Surrogate-model predictions

surrogate r²SCAN+rVV10 run on CsCl-type PrCd (110) covered by hexagonal YB₂ (10-10) finished: ideal work of separation = 3.1 J m-2
surrogate r²SCAN+rVV10 run on Fm-3m Al(111) on P6/mmm SrAg5(11-21) finished: ideal work of separation = 1.8 J m-2
surrogate r²SCAN+rVV10 run on hexagonal TiB₂ (0001) covered by fluorite-type NiSi₂ (110) finished: ideal work of separation = 4.7 J m-2
surrogate r²SCAN+rVV10 run on tetragonal TaP (101) covered by rhombohedral Ti₈C₅ (0001) finished: ideal work of separation = 4.6 J m-2
surrogate r²SCAN+rVV10 run on P63/mmc NiAs(10-10) on I4/mcm Ir3Si(001) finished: ideal work of separation = 3.1 J m-2
surrogate r²SCAN+rVV10 run on triclinic CaGe₂O₅ (100) covered by tetragonal MoO₂ (100) (remark: this method failed a lab check: work of separation) finished: ideal work of separation = 1.2 J m-2
surrogate r²SCAN+rVV10 run on P-6m2 LiPd(10-10) on P42/mnm MoO2(100) finished: ideal work of separation = 1.5 J m-2
surrogate r²SCAN+rVV10 run on tetragonal TaTe₄ (100) covered by hexagonal LiPd (10-11) finished: ideal work of separation = 1.5 J m-2